These calculated values have been blurred a little, so none is exact

HfO2 (Pca21), La on Hf's site next to Sc on Hf's site | approximate HSE06 (remark: the host may rearrange around La_Hf–Sc_Hf(+1); the host may rearrange around La_Hf–Sc_Hf(0)) | transition level below conduction band (+1/0) 5.81 eV